Machine-learning estimates, not calculations

| compound | space group | system | functional | remark | result |
|---|---|---|---|---|---|
| 4H-SiC | P63mc, no. 186 | tellurium replacing carbon next to a carbon vacancy defect | ML-predicted HSE06 | shallow levels aren't counted | E(+4/+3) - E_VBM 0.51 eV |
| diamond-cubic Ge | Fd-3m, no. 227 | substitutional chlorine atom next to copper in an interstitial position | estimated HSE06 | - | association energy (neutral defects, energy released on pairing) 1.11 eV |
| h-BN | P63/mmc | B on N's site next to interstitial Ni | surrogate HSE06 | - | association energy (neutral defects, energy released on pairing) 2.71 eV |
| monoclinic HfO2 | P21/c | interstitial Cr next to interstitial Li | estimated HSE06 | - | association energy (Cr_i⁰ + Li_i⁺¹ → (Cr_i-Li_i)⁺¹, energy released on pairing) 0.25 eV |